# Learned estimates of DFT results for possibly hypothetical materials (not first-principles results)

- RbNaNiAs2 (space group P21/c), (10-2) surface: ML-r2SCAN+rVV10 ionization energy 2.11 eV
- HgMg3S4 (space group I-42m), (101) surface: ML-r2SCAN+rVV10 ionization energy 6.33 eV
- Na13Nb4O17 (space group P-1), (100) surface: ML-DFT (r2SCAN) ionization energy 4.36 eV
- F2NiO2Te (space group Cmcm), (110) surface: ML-DFT (r2SCAN) ionization energy 6.85 eV